A fitted model's guesses for known or invented materials (not calculations).

According to ML-DFT (PBEsol), orthorhombic HoAlGe4 (#65) has a ρ(300 K) of 27.3 μΩ-cm. At the ML-DFT (r2SCAN) level, Fe0.7P0.17Co0.13 glass (remark: a learned potential made the glass) shows a mass density of 7.36 g/cc. According to ML-DFT (r2SCAN), tetragonal Pt2NiGe (#123) has a plasma frequency of 2.23 eV. According to ML-r2SCAN+rVV10, Ba0.83Si0.17Ox glass (remark: a learned potential made the glass) has a Young's modulus of 41.3 GPa. According to ML-DFT (r2SCAN), tetragonal Ni2PdAl3 (#123) has a plasma frequency of 6.90 eV. At the ML-r2SCAN+rVV10 level, amorphous Ta33Te30Se37 (remark: a learned potential made the glass) shows a per-atom formation energy of -0.53 eV atom⁻¹. At the ML-r2SCAN0 level, triclinic Li4C24O15N4H24Te (#1) shows a static relative permittivity of 4.51. According to ML-DFT (r2SCAN), a cubic Mg3GaN(111) slab (#221) has a work function Φ of 4.15 eV. According to ML-DFT (r2SCAN), an orthorhombic AuRh4Ge2(010) slab (#62) has a specific surface energy of 1.60 J/m². According to ML-DFT (r2SCAN), Mg6AgSnPdAu (Cm) has a bulk elastic modulus of 63 GPa. At the ML-r2SCAN+rVV10 with HSE06 band edges level, P42/mnm MgF2(100) on P-4m2 Ga2AsP(100) [zincblende (110)] shows a valence band offset (MgF2 relative to Ga2AsP) of -6.50 eV. According to ML-DFT (r2SCAN), an orthorhombic Ru3Al(001) slab (#62) has a DFT-r2SCAN CO adsorption energy of -2.00 eV. At the ML-r2SCAN+U level, Al2TeO6 (P42/mnm) (remark: without LO-TO splitting) shows a highest optical phonon frequency at Γ of 843 cm^-1. According to ML-DFT (r2SCAN), rhombohedral Al2ZnSiO6 (#146) has a static relative permittivity of 11.7. According to ML-r2SCAN+rVV10, the ZrS3 monolayer/IrO2(110) interface has a work per unit area to rigidly separate the interface of 0.80 J/m². At the ML-DFT (r2SCAN) level, KHgPS4 (Pc) shows an optical permittivity ε_opt of 4.74. At the ML-DD-RSH-CAM level, a vacant P site (Va_{P}) in monoclinic Ca3In2P4 (#15) (remark: further charges may be stable) shows a (0/+1) thermodynamic transition level above the valence band edge of 0.90 eV. At the ML-r2SCAN+rVV10 level, Pd(111) on TaN(110) (rock salt structure) (remark: this method failed a lab check) shows a work of interfacial separation per unit area of 4.41 J/m². At the ML-r2SCAN+rVV10 level, W0.71H0.23B0.06 glass (mass density 2.107 g cm⁻³) (remark: a learned potential made the glass) shows a per-atom formation energy of 0.40 eV atom⁻¹. According to ML-DFT (r2SCAN), monoclinic Mo3Fe2SiC (#5) has a plasma frequency of 1.93 eV. According to ML-DFT (r2SCAN), hexagonal Hf5CuSn3 (#193) has a bulk elastic modulus of 126 GPa. At the ML-DFT (r2SCAN) level, Li dissolved in Al at 850 K shows a grain boundary segregation free energy of -0.20 eV. According to ML-r2SCAN+rVV10, monoclinic Rb7K2Pt2C4I5 (#13) has a mh of 2.76 m₀. At the ML-r2SCAN+rVV10 level, orthorhombic BaB2N6 (#64) shows a me* of 1.70 m₀.